Estimates, from a fitted model

# ML-estimated enthalpy of formation [eV/atom]; ML-estimated highest phonon frequency [cm^-1]; ML-estimated thermal conductivity [W/(m K)]
Cl1 N6 0.58 2070 2.10
dysprosium oxyfluoride -4.22 509 5.1
Os1 Si3 -0.18 457 21.4
C1 Co2 Ga1 -0.11 645 19.3
dysprosium ruthenate -2.50 697 3.86
H4CNa2S -0.44 2736 2.03
As2 O7 Ru1 -1.31 910 7.6
Gd3 Hf1 Ni1 Pd15 -0.62 248 26.3
Al1 Lu1 -0.45 312 17.0
Ca1 O3 W1 -2.63 729 4.85
lutetium bromide -2.12 209 1.48
Cu0.41Zn0.59SeO3 -1.15 873 2.04
Cl3 Ge1 -1.03 409 1.34
O1 Sc3 -1.65 391 5.3
Ba5 O24 V4 W3 -2.75 1007 2.16
Os3 Pr5 -0.15 189 3.41